Surrogate-model predictions

* C2/m Hf2Te(001)/Fm-3m ZrN(100) interface: ML-predicted r2SCAN+rVV10 work of separation 1.32 J/m²
* Pm-3m NiAl(110)/P63/mmc Cd(10-11) interface: ML-predicted r2SCAN+rVV10 work of separation 2.08 J/m²
* P-3m1 Pr2O2S(0001)/P4mm PbTiO3(100) interface: ML-predicted r2SCAN+rVV10 work of separation 1.35 J/m²
* P4/nmm SnO(001)/R-3m CuCrO2(1-102) interface: ML-predicted r2SCAN+rVV10 work of separation 0.52 J/m²
* Fd-3m SrPd2(100)/Pm-3m ZrRh3(100) interface: ML-predicted r2SCAN+rVV10 work of separation 3.2 J/m²
* P6/mmm YCo5(0001) on Fm-3m Ir(111): ML-predicted r2SCAN+rVV10 work of separation 4.8 J/m²
* Fm-3m Al(111) on P4/mmm NbIr(100): ML-predicted r2SCAN+rVV10 work of separation 4.66 J/m²
* Pm-3m TiRu(110)/Fm-3m Yb(100) interface: ML-predicted r2SCAN+rVV10 work of separation 2.64 J/m²